Within ML-r2SCAN, CsK3Ag4Mo4S16 (P4/n) is found to have an electronic part of the relative permittivity at the r²SCAN level of 4.97. The (211) surface of Pr-Ir-Ag compound Pr2Ir2Ag (P4/mbm) was studied in ML-r2SCAN, where its work function φ equals 3.27 eV. Within ML-r²SCAN+rVV10, a-HfZrOx (Hf:Zr = 81:19) (remark: a learned potential made the glass) is found to have a material density of 8.77 g/cm^3. Within ML-r2SCAN, amorphous Co0.67Zr0.05P0.28 alloy (remark: a learned potential made the glass; the modulus is about 15% above a fully relaxed glass's) is found to have an E of 174 GPa. crystalline TaV on top of a-HfO2, with 7 interfacial O atoms per nm² was studied in ML-r2SCAN (remark: a learned potential made the glass), where its W_sep (unrelaxed) equals 2.89 J/m^2. Within ML-r2SCAN, Sr2La2Rh12Au (R3m) is found to have a predicted band gap of 0.00 eV. Within ML-r2SCAN, MgGaSe2 (magnesium gallium selenide) (Fd-3m) is found to have a predicted band gap of 0.00 eV. The (001) surface of Cr-W-Mo compound Cr7W2Mo2 (C2/m) was studied in ML-r2SCAN, where its surface energy equals 2.91 J/m^2.